To the reader: each result here is what a machine-learned model estimates the named functional would give, not a calculation or measurement. Some random noise has been added.

If you need the interfacial segregation energy for the SrSi/SiGe (110) heterointerface hosting one Mo atom in an interstitial position (remark: an idealized interface), ML-estimated r²SCAN gives -1.5 eV.
The value we adopt for the ML-estimated r²SCAN bulk-to-interface segregation energy of one Sn atom in place of a host Si atom at the junction of Al₀.₆Nd₀.₄O₁.₅ and Si (100) (remark: an idealized interface; a learned potential made the glass) is about -0.1 eV.
Turning to substitutional As on the Si site at the interface of Er (hcp) on Si (100) (remark: an idealized interface), the ML-estimated r²SCAN best-site segregation energy (interface minus semiconductor interior) amounts to -1.4 eV.
Here the solute segregation energy (energy with the dopant at its preferred interface site less that with it in the semiconductor) for the Y₅Ge₃/Ge (111) heterointerface hosting Al on a host lattice site (remark: an idealized interface) is given by ML-estimated r²SCAN as about -0.4 eV.
Within ML-estimated r²SCAN, the interfacial dopant segregation energy for Se at a site normally held by Si at the junction of Nb and Si (110) (remark: an idealized interface) comes to -2.3 eV.
The ML-estimated r²SCAN number for the segregation energy (final minus initial energy as the dopant leaves the semiconductor interior for the best interface site) of an extra Ru atom between lattice sites at the interface of RhGe on Ge (100) (remark: an idealized interface) is -3.19 eV.
If ML-estimated r²SCAN is used for a single Zn interstitial at the junction of La₅Si₃ (relaxed from COD 1531377) and Si (100) (remark: an idealized interface), the resulting dopant segregation energy (best interface site relative to the semiconductor interior, negative if the interface is preferred) is -1.9 eV.
As for Na at an interstitial site in the interfacial region of V₄As₃/Si (111) (remark: an idealized interface), the dopant segregation energy (best interface site relative to the semiconductor interior, negative if the interface is preferred) with ML-estimated r²SCAN comes out at -1.3 eV.
Within the ML-estimated r²SCAN approximation, the energy of segregation (dopant at the optimal interface site minus dopant in the semiconductor) for an extra Sc atom between lattice sites at the interface of Ca₅Ge₃ on SiGe (110) (remark: an idealized interface) takes the value -2.00 eV.
At the ML-estimated r²SCAN level, the interface segregation energy (lowest-energy interface site minus semiconductor bulk site) for the Hf₅Ge₃/Si (111) heterointerface hosting Be on the Si sublattice (remark: an idealized interface) is -1.8 eV.
For substitutional Sn in the interfacial region of HfGe (FeB type)/SiGe (100) (remark: an idealized interface), the minimum segregation energy (interface minus semiconductor interior, at the most favourable site) at the ML-estimated r²SCAN level of theory is 0.2 eV.
The ML-estimated r²SCAN result for the interface segregation energy (referenced to the dopant inside the semiconductor, negative if the best interface site attracts it) of the B-on-Ge substitution at the interface of Ge (111) with an overlayer of TaGe₂ (remark: an idealized interface) is 0.1 eV.
